Machine-learning estimates, not calculations

{"formula": "bixbyite In2O3", "sg": "Ia-3", "case": "nearest-neighbour configuration of a single In vacancy and Mn at an interstitial site", "xc": "ML-estimated HSE06", "binding energy for all-neutral constituents [eV]": 4.84}
{"formula": "wurtzite GaN", "case": "F at an interstitial site and one Li atom in an interstitial position side by side", "xc": "estimated HSE06", "binding energy (positive if they attract) (F_i(+1) + Li_i(+1) → F_i–Li_i(+2)) [eV]": 0.01}
{"formula": "theta-Al2O3", "case": "Re_Al substitution next to an extra, interstitial carbon atom", "xc": "ML-predicted HSE06", "binding energy with the Fermi level at the valence band's top [eV]": -2.86}
{"formula": "monoclinic ZrO2", "sg": "P21/c", "case": "Al at a Zr site paired with In replacing a Zr atom", "xc": "ML-HSE06", "remark": "shallow levels aren't counted", "ε(0/-2) referenced to the valence band edge [eV]": 1.51}